Rough figures, taken from calculations and perturbed at random.

Evaluating the metastable (+/0) donor level above the valence band for a substitutional Al impurity at the Zn site adjacent to a Se monovacancy in ZnSe (remark: the host may rearrange around Al_Zn–v_Se(0)) with approximate r²SCAN gives 2.4 eV.
In this work, the pair binding energy (Mg(Si) (q = 0) + P(Si) (q = +1) → (Mg(Si)-P(Si)) (q = +1), > 0 is attractive) for a substitutional Mg impurity at the Si site adjacent to a substitutional P impurity at the Si site in 4H-SiC (No. 186) at the approximate HSE level is about 0.7 eV.
System: the CsS(011)/CaSc2O4(001) interface; functional: approximate r2SCAN+rVV10 with HSE06 band edges; conduction band step from the substrate to the film: -0.62 eV.
Result for B on Si's site next to interstitial H in α-quartz SiO2 (P3221), approximate HSE level, pair binding energy (neutral defects, > 0 is attractive): 6.4 eV.
Method: approximate r²SCAN; property: ΔE relative to the closest pair (lowest found, q = -2, d = 3.45 Å); structure: a substitutional Al impurity at the Ge site adjacent to a substitutional N impurity at the O site in rutile GeO2; value: -0.6 eV.
[approximate r2SCAN+rVV10 with HSE06 band edges] The conduction band step from the bottom layer to the top layer for a PbI2/In2Se3-down heterobilayer is 0.0 eV.
The free energy of grain boundary segregation for F in Cu at 450 K, according to approximate r²SCAN, is about -1.12 eV.
When a crystalline TiN/a-Al2O3 gate stack, with 7 interfacial O atoms per nm² (remark: a learned potential made the glass) is treated with approximate r²SCAN, the rigid work of separation is 3.65 J/m^2.
Evaluating the ΔE vs. main interface site (Ga site, In0.5Ga0.5P atomic layer 8) for an interfacial Fe impurity occupying the Al, Ga or In site in the In0.5Al0.5P-on-In0.5Ga0.5P(001) heterostructure (areal density 1.55 × 10¹⁴ cm⁻²) with approximate r²SCAN gives about 0.0 eV.
In this work, the interfacial work of separation for Pd(111)/BaSe(100) (remark: this method failed a lab check: work of separation) at the approximate r2SCAN+rVV10 level is about 1.5 J/m^2.
System: monolayer h-BN on In(001); functional: approximate r2SCAN+rVV10; unrelaxed W_sep: 0.1 J/m^2.
In the approximate r2SCAN+rVV10 with HSE06 band edges description of an AlOCl/TeO2 heterobilayer (remark: this method failed a lab check: barrier for holes), the valence band step from the top layer to the bottom layer is 2.41 eV.
In the approximate HSE description of substitutional Cd on the Al or Ga site at the AlAs/GaAs(001) heterointerface (areal density 1.56 × 10¹⁴ cm⁻²), the dopant energy at the interface relative to that in bulk AlAs is about -0.1 eV.
As for the Si0.5Ge0.5-on-Si(111) heterojunction (remark: the alloy is an ordered stand-in), the conduction band step from Si to Si0.5Ge0.5 with approximate r²SCAN comes out at about 0.02 eV.
For reference, the approximate HSE pair binding energy (P(C) (q = +1) + S(C) (q = 0) → (P(C)-S(C)) (q = +1), > 0 is attractive) for a substitutional P impurity at the C site adjacent to a substitutional S impurity at the C site in 4H-SiC is -0.64 eV.
In this work, the dopant energy at the interface relative to that in bulk GaAs for the copper interstitial at the interface between Al0.25Ga0.75As and the GaAs(001) substrate (areal density 0.78 × 10¹⁴ cm⁻²) at the approximate r²SCAN level is about -0.2 eV.
Result for a substitutional Sc impurity at the Hf site adjacent to an O monovacancy in ferroelectric orthorhombic HfO2, approximate PBE0 level, (0/-) acceptor level above the valence band: about 5.3 eV.
